Properties predicted by machine learning for materials that may not exist

We ran ML-r2SCAN+rVV10 with HSE06 band edges on Fm-3m TiN(100) on P-6m2 GaSe(0001) (remark: this method failed a lab check) and found that its n-type Schottky barrier height is 0.00 eV.
We ran ML-r2SCAN+rVV10 with HSE06 band edges on a cubic NbN (100) contact to orthorhombic LaYO₃ (001), lattice match 3 (remark: this method failed a lab check) and found that its n-type Schottky barrier height is 2.42 eV.
We ran ML-r2SCAN+rVV10 with HSE06 band edges on a tetragonal Hf₃Ge (110) contact to cubic NaF (100) (remark: this method failed a lab check) and found that its n-type Schottky barrier height is 1.39 eV.
When Pm-3m YZn(100) on Cmcm DyCl3(021) is calculated with ML-r2SCAN+rVV10 with HSE06 band edges (remark: this method failed a lab check; 4f levels left out), the n-type Schottky barrier height is 0.26 eV.
When a tetragonal YSi₂ (001) contact to orthorhombic K₂Se₃ (010) is calculated with ML-r2SCAN+rVV10 with HSE06 band edges (remark: this method failed a lab check), the n-type Schottky barrier height is 0.33 eV.
When a hexagonal NbN (10-10) contact to monoclinic ScTaO₄ (11-1) is calculated with ML-r2SCAN+rVV10 with HSE06 band edges (remark: this method failed a lab check), the n-type Schottky barrier height is 2.80 eV.
When a cubic FeNi₃ (100) contact to hexagonal CaAgP (10-10) is calculated with ML-r2SCAN+rVV10 with HSE06 band edges (remark: this method failed a lab check), the n-type Schottky barrier height is -0.04 eV.
When P4/mmm FePt(101) on F-43m BAs(111)B is calculated with ML-r2SCAN+rVV10 with HSE06 band edges (remark: this method failed a lab check), the n-type Schottky barrier height is 1.40 eV.
When a cubic Au (110) contact to hexagonal AlN (10-10) is calculated with ML-r2SCAN+rVV10 with HSE06 band edges (remark: this method failed a lab check), the n-type Schottky barrier height is 3.37 eV.
We ran ML-r2SCAN+rVV10 with HSE06 band edges on I4/mcm Zr2Ni(101) on I41/a SrWO4(001) (remark: this method failed a lab check) and found that its n-type Schottky barrier height is 0.92 eV.
We ran ML-r2SCAN+rVV10 with HSE06 band edges on a cubic Ag (110) contact to tetragonal CuGaS₂ (110) (remark: this method failed a lab check) and found that its n-type Schottky barrier height is 1.18 eV.
When Fm-3m Ag(100) on Ia-3 Pr2O3(110) is calculated with ML-r2SCAN+rVV10 with HSE06 band edges (remark: this method failed a lab check; 4f levels left out), the n-type Schottky barrier height is 2.18 eV.